| Compound | Space group | Case | Theory | Remark | Result |
|---|---|---|---|---|---|
| Ga6GeSb4TeS4 | P1 | - | ML-r2SCAN | - | modulus of rigidity 25.1 GPa |
| amorphous Al60Ta40 oxide | - | - | ML-r²SCAN+rVV10 | a learned potential made the glass | elastic modulus (E) 121 GPa |
| Pm-3m Sr3SnO(110) on Ia-3 Lu2O3(100) | - | - | ML-r²SCAN+rVV10 | this method failed a lab check | work per unit area to separate the interface into two free surfaces 1.79 J m-2 |
| ordered KGdSi0.5Ge0.5S4 | P21 | T/K = 300 | ML-r²SCAN+rVV10 | - | lattice thermal conductivity without isotope scattering 0.83 W m-1 K-1 |
| SrMg4O8 | P4/n | - | ML-r²SCAN+U | - | bulk modulus B0 102 GPa |
| La17Sn6WO36 | P1 | - | ML-r2SCAN | - | formation energy from the elements -3.06 eV atom⁻¹ |
| InAs1−xPx (x = 0.5625)/HgxCd1−xS (x = 0.125) (substrate: InP(001)) | - | - | ML-HSE06 with spin–orbit coupling | this method failed a lab check | VBM of the first layer relative to the second layer 1.03 eV |
| InxGa1−xSb (x = 0.5)/InxAl1−xSb (x = 0.1875) (substrate: In0.6875Ga0.3125As(001)) | - | - | ML-HSE06 with spin–orbit coupling | this method failed a lab check | CBM of the second layer relative to the first layer 0.25 eV |
| amorphous As16Sb11Si7S62Te4 | - | - | ML-r²SCAN+D3 | a learned potential made the glass | predicted electronic band gap ignoring tail states 1.92 eV |
| crystalline HfAlC2 gate electrode on amorphous HfO2 | - | - | ML-r2SCAN | a learned potential made the glass | rigid work of separation 3.27 J m-2 |
| AgCoO2(0001) [P63/mmc] with a Te4O9(0001) [R-3] overlayer | - | - | ML-r²SCAN+rVV10 with HSE06 band edges | - | VBM of the film relative to the substrate -1.93 eV |
| 1L-ZrSe2 in contact with 1T-TaSe2 | - | - | ML-r²SCAN+rVV10 | - | unrelaxed W_sep 0.27 J m-2 |